# Machine-learning estimates for known or invented materials

1. CuIn4O7 in C2/c, at 300 K: ML-r²SCAN median lifetime (heat carriers) 12.9 ps
2. Mg3Cu4Ni3O8F4 in Pbca, No. 61, at 300 K: ML-r²SCAN median lifetime (heat carriers) 18.0 ps
3. ordered Ba1.5Ca1.5NdIn7O15 in R3m, No. 160, at 300 K: ML-r²SCAN median lifetime (heat carriers) 15.9 ps
4. Ba3NiSb6O19 in P4_2/mnm, No. 136, at 300 K: ML-r²SCAN median lifetime (heat carriers) 12.7 ps